crystal & symmetry & case & method & E_form [eV] \\
\hline
Ba2YNbO6 & C2/m & neutral Y monovacancy, Y-rich & ML-DFT-r2SCAN & 13.26 \\
Y7NiPd2 & Cmc2_1 & neutral Ni monovacancy, Ni-rich & ML-DFT-r2SCAN & 1.33 \\
AgCdGaTe3 & P-4 & neutral Ag monovacancy, Ag-rich & ML-r²SCAN+rVV10 & 0.43 \\
TlCu2NbSe4 & Ama2 & neutral Cu monovacancy, Cu-rich & ML-DFT-r2SCAN & 0.98 \\
Sr5Y2Ni17 & Cmm2 & neutral Ni vacancy, Ni-rich & ML-DFT-r2SCAN & 0.24 \\
Mg3GeGa & C2/m & neutral Ge monovacancy, Ge-rich & ML-DFT-r2SCAN & 1.17 \\
NiHf(FeO3)2 & P2/c & neutral O vacancy, O-rich & ML-r²SCAN+U & 4.33 \\
MnSiO3 & Pbca & neutral Si monovacancy, Si-rich & ML-DFT-r2SCAN & 8.99 \\